According to ML-r2SCAN+U, YNiVO6 (P42nm) has an electron effective mass of 1.45 m_e.